ML-DFT (r2SCAN) gives ThP2O7 (R-3) (remark: without LO-TO splitting) a highest phonon wavenumber at q = 0 (without LO–TO splitting) of 1233 cm-1.
ML-r2SCAN+U predicts that monoclinic BeNiP₂O₇ (C2, #5) (remark: without LO-TO splitting) has a highest phonon wavenumber at q = 0 (without LO–TO splitting) of 1201 cm-1.
ML-DFT (r2SCAN) predicts that ScMnGe2Mo (Cm) (remark: without LO-TO splitting) has a highest phonon wavenumber at q = 0 (without LO–TO splitting) of 301 cm-1.
ML-r2SCANh predicts that trigonal Ba₃ZnTiWO₉ (P3m1, #156) (remark: without LO-TO splitting) has a highest phonon wavenumber at q = 0 (without LO–TO splitting) of 832 cm-1.
ML-r2SCAN+rVV10 gives Sb6Se7 (P21/m) (remark: without LO-TO splitting) a highest phonon wavenumber at q = 0 (without LO–TO splitting) of 218 cm-1.
ML-r2SCAN+rVV10 gives Ba2SnTe2S2 (P21/m) (remark: without LO-TO splitting) a highest phonon wavenumber at q = 0 (without LO–TO splitting) of 354 cm-1.
ML-DFT (r2SCAN) gives triclinic Bi₂TeS₃O₁₃ (P1, #1) (remark: without LO-TO splitting) a highest phonon wavenumber at q = 0 (without LO–TO splitting) of 1217 cm-1.
ML-DFT (r2SCAN) predicts that monoclinic BaLuCaTaO₆ (Cc, #9) (remark: without LO-TO splitting) has a highest phonon wavenumber at q = 0 (without LO–TO splitting) of 827 cm-1.
ML-r2SCANh predicts that rhombohedral LaMoN₃ (R3c, #161) (remark: without LO-TO splitting) has a highest phonon wavenumber at q = 0 (without LO–TO splitting) of 957 cm-1.
ML-r2SCAN+rVV10 gives tetragonal AgMnIn₂Te₄ (I4̄2m, #121) (remark: without LO-TO splitting) a highest phonon wavenumber at q = 0 (without LO–TO splitting) of 180 cm-1.
ML-r2SCAN+U gives monoclinic SrLaMoTcO₆ (Pc, #7) (remark: without LO-TO splitting) a highest phonon wavenumber at q = 0 (without LO–TO splitting) of 712 cm-1.
ML-DFT (r2SCAN) predicts that Ag2Bi2WO7 (Cc) (remark: without LO-TO splitting) has a highest phonon wavenumber at q = 0 (without LO–TO splitting) of 862 cm-1.
ML-r2SCAN+rVV10 predicts that triclinic InGa₄BSb₅P (P1̄, #2) (remark: without LO-TO splitting) has a highest phonon wavenumber at q = 0 (without LO–TO splitting) of 665 cm-1.
ML-DFT (r2SCAN) gives hexagonal Sc₅Al₃C (P6₃/mcm, #193) (remark: without LO-TO splitting) a highest phonon wavenumber at q = 0 (without LO–TO splitting) of 573 cm-1.
ML-HSEsol predicts that LiInSi2Se6 (Cc) (remark: without LO-TO splitting) has a highest phonon wavenumber at q = 0 (without LO–TO splitting) of 504 cm-1.
ML-DFT (r2SCAN) predicts that rhombohedral CsTaWO₆ (R3m, #160) (remark: without LO-TO splitting) has a highest phonon wavenumber at q = 0 (without LO–TO splitting) of 987 cm-1.
ML-HSEsol predicts that RbCaBrCl4 (Pnma) (remark: without LO-TO splitting) has a highest phonon wavenumber at q = 0 (without LO–TO splitting) of 306 cm-1.
ML-DFT (r2SCAN) gives BaZnOSe (Cmcm) (remark: without LO-TO splitting) a highest phonon wavenumber at q = 0 (without LO–TO splitting) of 606 cm-1.
ML-r2SCAN+rVV10 gives CsScTe2 (P63/mmc) (remark: without LO-TO splitting) a highest phonon wavenumber at q = 0 (without LO–TO splitting) of 238 cm-1.
ML-r2SCAN+rVV10 predicts that orthorhombic Cs₅BiHfO₃ (Cmc2₁, #36) (remark: without LO-TO splitting) has a highest phonon wavenumber at q = 0 (without LO–TO splitting) of 658 cm-1.
ML-DFT (r2SCAN) gives monoclinic Tl₂SiO₄S (C2/m, #12) (remark: without LO-TO splitting) a highest phonon wavenumber at q = 0 (without LO–TO splitting) of 1102 cm-1.
ML-DFT (r2SCAN) gives tetragonal Rh₆GaGe (P4/mmm, #123) (remark: without LO-TO splitting) a highest phonon wavenumber at q = 0 (without LO–TO splitting) of 241 cm-1.
ML-r2SCAN+U gives trigonal CaMgMnF₆ (P3̄1c, #163) (remark: without LO-TO splitting) a highest phonon wavenumber at q = 0 (without LO–TO splitting) of 500 cm-1.
ML-DFT (r2SCAN) predicts that trigonal MgSi₃Sn₁₁O₂₀ (P3m1, #156) (remark: without LO-TO splitting) has a highest phonon wavenumber at q = 0 (without LO–TO splitting) of 976 cm-1.